## MoAg4O2N2 in P-1
ML-r²SCAN results
remark: without LO-TO splitting
highest Γ-point phonon frequency: 945 cm⁻¹

## RhAgGe2O6 in C2/c
ML-r²SCAN results
remark: without LO-TO splitting
highest Γ-point phonon frequency: 863 cm⁻¹